Surrogate-model predictions

Fd-3m La2Sn2O7(100) on I41/a SrWO4(001) / surrogate r2SCAN+rVV10 / work of separation per unit area 1.2 J m⁻²